# ML estimates

ML-DFT (r2SCAN) run on orthorhombic Nb-Ru compound NbRu2 [Pnma, #62], interchange of one Ru atom and one Nb atom, charge: 0 finished: E_f (close antisite pair) = 0.96 eV
ML-r2SCAN with HSE06 band edges run on triclinic gallium niobium oxide Ga7Nb3O18 [P1, #1], Nb interstitial (Nb(i)), defect formation energy minimized over growth conditions (remark: further charges may be stable) finished: defect formation energy with EF halfway between the VBM and CBM = -0.74 eV
ML-HSE06 with spin–orbit coupling run on Hg0.3125Zn0.6875Se0.875Te0.125/In0.5Ga0.5As0.875Sb0.125 grown on InP(001) (remark: this method failed a lab check) finished: conduction-band offset (In0.5Ga0.5As0.875Sb0.125 minus Hg0.3125Zn0.6875Se0.875Te0.125) = -0.07 eV
ML-r2SCAN+rVV10 with HSE06 band edges run on monoclinic Rb3CeSb2Te6 [C2/m, #12], Rb vacancy (V(Rb)) (remark: further charges may be stable) finished: (−1/0) thermodynamic transition level above the valence band edge = 0.30 eV
ML-rev-vdW-DF2 run on tetragonal platinum antimonide Pt2Sb [P4/nmm, #129] finished: predicted band gap Eg = 0.00 eV
ML-DFT (r2SCAN) run on ScCu3 [Pm-3m] finished: intrinsic resistivity at 300 K = 14.0 micro-ohm cm
ML-DFT (r2SCAN) run on orthorhombic Y-Mg-Cu compound YMg6Cu6 [Immm, #71] finished: bulk modulus B0 = 73 GPa
ML-DFT (r2SCAN) run on ZnLuGaO4 [Pbam], (211) surface finished: surface energy γ = 1.26 J/m²
ML-DFT (r2SCAN) run on Si0.48Sc0.34Ta0.18O1.469N0.301 glass (remark: a learned potential made the glass) finished: predicted gap with tail states = 3.21 eV
ML-r2SCAN+rVV10 with HSE06 band edges run on Fm-3m Cu(111) on Fm-3m Cs2SnCl6(110) (remark: this method failed a lab check) finished: Ec − EF at the interface = 0.37 eV
ML-DFT (r2SCAN) run on rhombohedral lithium yttrium oxide LiYO2 [R-3m, #166] finished: optical permittivity ε_opt = 3.51
ML-DFT (r2SCAN) run on (HfO2)0.675(Y2O3)0.199(Nb2O5)0.126 glass (remark: a learned potential made the glass) finished: dielectric constant κ (static) = 20.4
ML-DFT (r2SCAN) run on orthorhombic Y-Pd compound Y3Pd [Pnma, #62] finished: plasma energy ħω_p = 1.62 eV
ML-DFT (r2SCAN) run on Pd5Pt2As [I4/mmm], (114) surface finished: surface energy γ = 1.37 J/m²
ML-DFT (r2SCAN) run on monoclinic magnesium cobalt silicide Mg2CoSi2 [C2/m, #12], (132) surface finished: E_vac − EF = 4.08 eV
ML-HSE06 with spin–orbit coupling run on MgS1−xSex (x = 0.875)/Hg0.3125Mg0.6875S0.9375Te0.0625 grown on InP(001) (remark: this method failed a lab check) finished: conduction-band offset (Hg0.3125Mg0.6875S0.9375Te0.0625 minus MgS0.125Se0.875) = -0.98 eV
ML-DFT (r2SCAN) run on Sc2RhP [Cmcm], neutral Rh vacancy, Rh-rich finished: defect formation enthalpy ΔHf = 1.93 eV
ML-r2SCAN+rVV10 run on triclinic CsRbZrHgCl7 [P-1, #2] finished: valence-band hole effective mass = 7.5 mₑ
ML-r2SCAN+rVV10 run on SrF2(111)/InVO4(010) junction (remark: this method failed a lab check) finished: interfacial work of separation = 0.80 J/m²
ML-DFT (r2SCAN) run on tetragonal cerium tin oxide Ce3SnO8 [I-42m, #121] (remark: without LO-TO splitting) finished: highest optical phonon frequency at Γ = 647 cm⁻¹
ML-DFT (r2SCAN) run on 41.4ZrO2·40.2HfO2·18.3Nb2O5 glass (remark: a learned potential made the glass) finished: dielectric constant κ (static) = 21.7
ML-r2SCAN+rVV10 run on AlN(10-10)/ilmenite-type CaSnO3(0001) junction, fit 2 (remark: this method failed a lab check) finished: interfacial work of separation = 1.58 J/m²
ML-r2SCAN+rVV10 with HSE06 band edges run on Tl(0001) in contact with wurtzite-type BeO(11−20) finished: Ec − EF at the interface = 4.36 eV
ML-DFT (r2SCAN) run on cubic Zr-Ir-Ni-Sn compound ZrIrNiSn [F-43m, #216] finished: ΔHf = -0.57 eV per atom